Estimated by a model fitted to DFT

{"compound": "wurtzite AlN", "system": "Na substituting for Al paired with substitutional Sn on the Al sublattice", "method": "surrogate HSE06", "equilibrium binding energy at mid-gap [eV]": 1.1}
{"compound": "monoclinic ZrO2", "space_group": "P21/c", "system": "Ga on O's site next to Si on Zr's site", "method": "ML-predicted HSE06", "pair binding energy at total charge -3 [eV]": 1.32}
{"compound": "4H-SiC", "system": "F on C's site next to S on Si's site", "method": "ML-estimated HSE06", "energy lowering upon pairing, F_C(-1) + S_Si(0) → F_C–S_Si(-1) [eV]": 2.99}
{"compound": "monoclinic HfO2", "system": "Ag on Hf's site next to B on Hf's site", "method": "estimated HSE06", "neutral-state association energy [eV]": 1.41}
{"compound": "bixbyite In2O3", "space_group": "Ia-3", "system": "one Be atom in place of a host In atom next to Be substituting for In", "method": "estimated HSE06", "complex binding energy, Be_In(+1) + Be_In(+1) → Be_In–Be_In(+2) [eV]": 1.02}
{"compound": "α-quartz SiO2", "system": "As on Si's site next to interstitial K", "method": "ML-estimated HSE06", "fixed-charge binding energy for As_Si(+1) + K_i(+1) → As_Si–K_i(+2) [eV]": -1.13}
{"compound": "alpha-alumina", "space_group": "R-3c, No. 167", "system": "complex of C substituting for Al and vanadium at an interstitial site", "method": "ML-predicted HSE06", "binding energy (positive if they attract) (C_Al(+1) + vanadium_i(+1) → C_Al–vanadium_i(+2)) [eV]": 2.26}
{"compound": "crystalline InGaZnO4, with Ga and Zn ordered in rows", "system": "Ti substituting for Ga next to a H atom at an interstitial site", "method": "ML-HSE06", "energy gain upon Ti_Ga(+1) + H_i(+1) → Ti_Ga–H_i(+2) [eV]": -0.25}
{"compound": "diamond cubic Si", "system": "complex of a substitutional indium dopant and vanadium in an interstitial position", "method": "ML-estimated HSE06", "binding energy for Fermi energy at the valence band edge (positive = bound) [eV]": 0.98}
{"compound": "diamond (C)", "system": "As on C's site next to Se on C's site", "method": "ML-predicted HSE06", "energy lowering upon pairing, As_C(+1) + Se_C(0) → As_C–Se_C(+1) [eV]": -0.1}
{"compound": "HfZrO4", "space_group": "Pc", "system": "P on O's site next to Y on Zr's site, an ordered alloy", "method": "ML-estimated HSE06", "binding energy (positive if they attract) (P_O(+7) + Y_Zr(-1) → P_O–Y_Zr(+6)) [eV]": 1.37}
{"compound": "β-Si3N4", "system": "first-neighbour pair formed by C occupying one Si site and Be on the Si sublattice", "method": "surrogate HSE06", "binding energy for Be_Si(-1) + C_Si(0) → Be_Si–C_Si(-1) [eV]": 0.92}